Surrogate-model predictions

2H-molybdenum disulfide (space group P63/mmc), Te_S-Li_Mo associate
functional: surrogate HSE
remark: shallow levels aren't counted
charge-state transition level (3-/2-) under the CBM: 0.19 eV

cubic Sc2O3 (space group Ia-3), Mg on Sc's site next to S on O's site
functional: ML-estimated HSE
remark: shallow levels aren't counted
charge-state transition level (1-/1+) under the CBM: 3.38 eV

alpha-Al2O3 (space group R-3c), Se on O's site next to Si on Al's site
functional: ML-predicted HSE
remark: shallow levels aren't counted
charge-state transition level (1+/2+) under the CBM: 6.8 eV

CuAu-I ordered InGaAs2 (space group P-4m2), P on In's site next to W on In's site, an ordered alloy
functional: surrogate HSE
remark: shallow levels aren't counted
charge-state transition level (1+/2+) under the CBM: 0.26 eV

monoclinic zirconia, S_O-N_O associate
functional: surrogate HSE
remark: shallow levels aren't counted
charge-state transition level (5+/7+) under the CBM: 4.24 eV

2H-WSe2 (space group P63/mmc), La on W's site next to O on Se's site
functional: surrogate HSE
remark: shallow levels aren't counted
charge-state transition level (2-/1-) under the CBM: 0.39 eV

ferroelectric orthorhombic hafnium oxide, O_i-Mn_i associate
functional: surrogate HSE
remark: shallow levels aren't counted
charge-state transition level (4-/3-) under the CBM: 0.3 eV

4H-SiC (space group P63mc), Be on C's site next to Pt on C's site
functional: surrogate HSE
remark: shallow levels aren't counted
charge-state transition level (1-/0) under the CBM: 1.32 eV

wurtzite aluminum nitride, Be_i-Se_N associate
functional: ML-predicted HSE
remark: shallow levels aren't counted
charge-state transition level (0/1+) under the CBM: 0.47 eV

alpha-quartz germanium dioxide, S_O-Ge_O associate
functional: estimated HSE
remark: shallow levels aren't counted
charge-state transition level (1-/0) under the CBM: 0.96 eV

zinc-blende InP (space group F-43m), Be on In's site next to Ca on In's site
functional: ML-HSE
remark: shallow levels aren't counted
charge-state transition level (2-/0) under the CBM: 1.11 eV

HfZrO4 (HZO) (space group Pc), Si_Hf-Cu_Hf associate, an ordered alloy
functional: ML-estimated HSE
remark: shallow levels aren't counted
charge-state transition level (3-/2-) under the CBM: 2.71 eV

rutile tin dioxide, v_Sn-Fe_Sn associate
functional: ML-HSE
remark: shallow levels aren't counted
charge-state transition level (3-/1-) under the CBM: 0.56 eV

wurtzite beryllium oxide, P_O-Cu_Be associate
functional: ML-estimated HSE
remark: shallow levels aren't counted
charge-state transition level (2+/3+) under the CBM: 8.52 eV

hexagonal gallium nitride, complex of interstitial vanadium and gallium-site manganese
functional: ML-predicted HSE
remark: shallow levels aren't counted
charge-state transition level (1+/2+) under the CBM: 1.88 eV